Estimated by a model fitted to DFT

Calculations on Mo(110) (Im-3m) on top of Bi2Te2S(0001) (R-3m) with ML-r²SCAN+rVV10 (remark: this method failed a lab check: work of separation) yield an interfacial work of separation of 1.7 J/m².
With ML-r²SCAN+rVV10, we obtain for NaInS2(10-14) (R-3m) on top of Ge(110) (Fd-3m) an interfacial work of separation of 0.63 J/m².
With ML-r²SCAN+rVV10, we obtain for ScPt3(111) (Pm-3m) on top of Ge(110) (Fd-3m) (remark: this method failed a lab check: work of separation) an interfacial work of separation of 2.88 J/m².
With ML-r²SCAN+rVV10, we obtain for LaPt2(110) (Fd-3m) on top of TaSe3(001) (P21/m) an interfacial work of separation of 1.57 J/m².
With ML-r²SCAN+rVV10, we obtain for Fd-3m YNi2(110) on I4/mcm W5Si3(110) an interfacial work of separation of 4.51 J/m².
Calculations on Pt(100) (Fm-3m) on top of Rh2P(110) (Fm-3m) with ML-r²SCAN+rVV10 yield an interfacial work of separation of 3.92 J/m².
With ML-r²SCAN+rVV10, we obtain for Pd(111) (Fm-3m) on top of BaMg2Bi2(10-11) (P-3m1) (remark: this method failed a lab check: work of separation) an interfacial work of separation of 1.97 J/m².
With ML-r²SCAN+rVV10, we obtain for Na(100) (Im-3m) on top of B6P(0001) (R-3m) (remark: this method failed a lab check: work of separation) an interfacial work of separation of 1.36 J/m².
Calculations on P63/mmc Ru(10-10) on R-3m Bi2Te2Se(0001) with ML-r²SCAN+rVV10 (remark: this method failed a lab check: work of separation) yield an interfacial work of separation of 1.97 J/m².
Calculations on Ni3P(110) (I-4) on top of TiAl(110) (P4/mmm) with ML-r²SCAN+rVV10 yield an interfacial work of separation of 3.46 J/m².
With ML-r²SCAN+rVV10, we obtain for YbPd(110) (Pm-3m) on top of GdNbO4(110) (C2/c) (remark: this method failed a lab check: work of separation) an interfacial work of separation of 1.73 J/m².
Calculations on HfTe5(010) (Cmcm) on top of NaTmS2(0001) (R-3m) with ML-r²SCAN+rVV10 (remark: this method failed a lab check: work of separation) yield an interfacial work of separation of 0.38 J/m².
Calculations on TiAl(001) (P4/mmm) on top of PtGe(001) (Pnma) with ML-r²SCAN+rVV10 yield an interfacial work of separation of 3.85 J/m².
Calculations on Al5C3N(0001) (P63/mmc) on top of CuBS2(110) (I-42d) with ML-r²SCAN+rVV10 yield an interfacial work of separation of 0.46 J/m².
Calculations on InVO4(011) (Cmcm) on top of BaMoO4(001) (I41/a) with ML-r²SCAN+rVV10 yield an interfacial work of separation of 0.99 J/m².
With ML-r²SCAN+rVV10, we obtain for PdSb2(111) (Pa-3) on top of ZrNi3(0001) (P63/mmc) an interfacial work of separation of 3.03 J/m².
Calculations on CeO2(111) (Fm-3m) on top of Ca4Sb2O(001) (I4/mmm) with ML-r²SCAN+rVV10 yield an interfacial work of separation of 0.95 J/m².
With ML-r²SCAN+rVV10, we obtain for the Y-terminated aluminium diboride-type YB2(0001)–W(110) interface (remark: this method has passed no lab check, and failed one on pairs that react) an interfacial work of separation of 3.33 J/m².
With ML-r²SCAN+rVV10, we obtain for InF3(01-12) (R-3c) on top of KMgH3(110) (Pm-3m) an interfacial work of separation of 1.8 J/m².
With ML-r²SCAN+rVV10, we obtain for Fm-3m Co2MnSn(110) on P42/mnm MnO2(100) (remark: this method failed a lab check: work of separation) an interfacial work of separation of 1.97 J/m².
Calculations on FeSe2(010) (Pnnm) on top of SiC(100) (F-43m) with ML-r²SCAN+rVV10 yield an interfacial work of separation of 2.47 J/m².
Calculations on ZrSi2(010) (Cmcm) on top of NdSe2(100) (P21/c) with ML-r²SCAN+rVV10 (remark: this method failed a lab check: work of separation) yield an interfacial work of separation of 1.66 J/m².
With ML-r²SCAN+rVV10, we obtain for P63/mmc Ru(10-10) on Pnma Ca2Si(001) (remark: this method failed a lab check: work of separation) an interfacial work of separation of 3.02 J/m².
With ML-r²SCAN+rVV10, we obtain for SnF4(001) (I4/mmm) on top of SnSe(010) (Cmcm) an interfacial work of separation of 0.3 J/m².
With ML-r²SCAN+rVV10, we obtain for Nb3Al2C(100) (P4132) on top of TaN(100) (Fm-3m) an interfacial work of separation of 3.82 J/m².
With ML-r²SCAN+rVV10, we obtain for Li(100) (Im-3m) on top of NiSi3P4(100) (I-42m) (remark: this method failed a lab check: work of separation) an interfacial work of separation of 2.28 J/m².
With ML-r²SCAN+rVV10, we obtain for ZnSnP2(101) (I-42d) on top of AgInS2(101) (I-42d) an interfacial work of separation of 1.01 J/m².
Calculations on LaMg2(100) (Fd-3m) on top of DyCl3(001) (Cmcm) with ML-r²SCAN+rVV10 (remark: this method failed a lab check: work of separation) yield an interfacial work of separation of 1.24 J/m².
With ML-r²SCAN+rVV10, we obtain for ScF3(110) (Pm-3m) on top of BaTi2O5(10-1) (C2) an interfacial work of separation of 1.34 J/m².
With ML-r²SCAN+rVV10, we obtain for Fm-3m Cu(110) on Pbam Ti9Se2(010) an interfacial work of separation of 2.44 J/m².
Calculations on ZrTe2(0001) (P-3m1) on top of RuAs2(010) (Pnnm) with ML-r²SCAN+rVV10 (remark: this method failed a lab check: work of separation) yield an interfacial work of separation of 0.4 J/m².
Calculations on P63/mmc Zr3Al3C5(0001) on I4/m Nb5Se4(110) with ML-r²SCAN+rVV10 yield an interfacial work of separation of 1.42 J/m².